Estimates, from a fitted model

For each compound: ML-estimated resistivity [μΩ·cm]; ML-estimated highest phonon frequency [cm-1]; ML-estimated Debye temperature θ_D [kelvins]; ML-estimated shear modulus [GPa]
CuPt₄O₃ = 57 580 230 41
LuMg₂Sn = 21.8 240 293 40
Dy2Ga3Ir [P63/mmc] = 75 230 293 60
EuDy3FeNiAs5 = 268 270 253 43
MnNi₄Sb₁₂ = 70 240 256 44
Ti₃Ge₂ = 95 370 470 90
Ce₃SnSi₀.₉₃₄N₀.₀₂₃₅Br₀.₀₀₁₅ = 207 270 209 32
Na₁.₇₆₄Ag₀.₀₃₆Mo₆Se₆ = 119 330 208 20
Cr₆.₇₅Mn₀.₂₅C₃ = 96 640 664 140
NaGaGe = 344 250 246 21
Sb₃W₂ = 189 240 270 60
HoSiAu = 98 300 302 56
TmRh₂B₂C = 55 1200 341 60
Pt2Cu [Fd-3m] = 13.2 230 285 72
TbZrBi = 102 170 197 34
Mn₂Co₂Ni₂Sn₃ = 38.0 260 321 57